Ir2La3B2C3 [I4/mmm] by ML-r2SCAN => R(633 nm) 41.2 %